* 1L-HfS2 contacted by As(01-12): ML-r2SCAN+rVV10 with HSE06 band edges (remark: this method failed a lab check) n-SBH 0.25 eV
* 1L-MoSSe (S side down) contacted by Ir(100): ML-r2SCAN+rVV10 with HSE06 band edges (remark: this method failed a lab check) n-SBH 0.75 eV
* 1L-ZrS3 contacted by NiTe2: ML-r2SCAN+rVV10 with HSE06 band edges (remark: this method failed a lab check) n-SBH 0.19 eV
* 1L-h-BN contacted by Ag(110): ML-r2SCAN+rVV10 with HSE06 band edges (remark: this method failed a lab check) n-SBH 2.31 eV
* monolayer WS2 on NbSe2: ML-r2SCAN+rVV10 with HSE06 band edges (remark: this method failed a lab check) n-SBH 1.75 eV
* 1L-HfS2 contacted by Mg(0001): ML-r2SCAN+rVV10 with HSE06 band edges (remark: this method failed a lab check) n-SBH 0.26 eV
* 1L-ZrSe2 contacted by Ti(10-11): ML-r2SCAN+rVV10 with HSE06 band edges (remark: this method failed a lab check) n-SBH 0.41 eV
* 1L-ZrSe2 contacted by TiSe2: ML-r2SCAN+rVV10 with HSE06 band edges (remark: this method failed a lab check) n-SBH 0.54 eV
* 1L-Bi2Se3 contacted by VTe2: ML-r2SCAN+rVV10 with HSE06 band edges (remark: this method failed a lab check) n-SBH -0.43 eV
* 1L-ZrS2 contacted by Re(10-10): ML-r2SCAN+rVV10 with HSE06 band edges (remark: this method failed a lab check) n-SBH 0.69 eV
* 1L-MoSSe (S side down) contacted by TiS2: ML-r2SCAN+rVV10 with HSE06 band edges (remark: this method failed a lab check) n-SBH 1.40 eV
* 1L-GaTe contacted by HfN(100): ML-r2SCAN+rVV10 with HSE06 band edges (remark: this method failed a lab check) n-SBH 0.39 eV
* 1L-WSe2 contacted by Ag(110): ML-r2SCAN+rVV10 with HSE06 band edges (remark: this method failed a lab check) n-SBH 0.49 eV
* monolayer ZrNCl on Cd(0001): ML-r2SCAN+rVV10 with HSE06 band edges (remark: this method failed a lab check) n-SBH 0.12 eV
* 1L-WS2 contacted by NiSi2(110): ML-r2SCAN+rVV10 with HSE06 band edges (remark: this method failed a lab check) n-SBH 1.01 eV
* monolayer InSe on Ru(11-20): ML-r2SCAN+rVV10 with HSE06 band edges (remark: this method failed a lab check) n-SBH 1.03 eV